Surrogate-model predictions for possibly hypothetical materials (not calculations)

Within ML-r2SCAN, a (001) slab of OsRuSi₄ (space group Cmce) (from the bulk band edges) is found to have an ionisation energy of 4.6 eV.
Within ML-HSE06, the (01-12) surface of Ca3Y2Hf2ZrPbO13 (space group R3) (from the bulk band edges) is found to have an ionisation energy of 5.3 eV.
A (101) slab of As₂Te₄O₁₁ (space group C2/c) (from the bulk band edges) was studied in ML-r2SCAN, where its ionisation energy equals 6.3 eV.
A (110) slab of ZrAlCuS₄ (space group Imma) (from the bulk band edges) was studied in ML-HSE06, where its ionisation energy equals 6.1 eV.
Within ML-r2SCAN, a (010) slab of CdYRbS₃ (space group Cmcm) (from the bulk band edges) is found to have an ionisation energy of 3.7 eV.
Within ML-r2SCAN+rVV10, a (201) slab of Ta₄LiNaO₁₁ (space group P4/mbm) (from the bulk band edges) is found to have an ionisation energy of 7.6 eV.
A (012) slab of Au₂BN₃ (space group Pmmn) (from the bulk band edges) was studied in ML-r2SCAN+U, where its ionisation energy equals 5.8 eV.
Within ML-r2SCAN, the (001) surface of SrInH5 (space group Pnma) (from the bulk band edges) is found to have an ionisation energy of 5.5 eV.
Within ML-r2SCAN+rVV10, a (100) slab of AuCeRbS₃ (space group Cmcm) (from the bulk band edges) is found to have an ionisation energy of 4.6 eV.
Within ML-HSE06, a (102) slab of güggenite (MgCu₂O₃) (from the bulk band edges) is found to have an ionisation energy of 5.8 eV.
Within ML-r2SCAN+rVV10, the (001) surface of Ba2ZrTe4 (space group P21/m) (from the bulk band edges) is found to have an ionisation energy of 4.2 eV.
A (110) slab of Sn₂ZrO₆ (space group P4₂/mnm) (from the bulk band edges) was studied in ML-HSE06, where its ionisation energy equals 8.8 eV.
A (001) slab of Tl₂S₃ (space group C2/c) (from the bulk band edges) was studied in ML-HSE06, where its ionisation energy equals 4.8 eV.
The (12-3) surface of Lu2BeS4 (space group P2) (from the bulk band edges) was studied in ML-r2SCAN+rVV10, where its ionisation energy equals 6.2 eV.
Within ML-r2SCAN+U, a (011) slab of CrRbP₂O₇ (space group P2₁/c) (from the bulk band edges) is found to have an ionisation energy of 6.4 eV.
The (102) surface of Ca5V3O12 (space group P212121) (from the bulk band edges) was studied in ML-HSE06, where its ionisation energy equals 5.0 eV.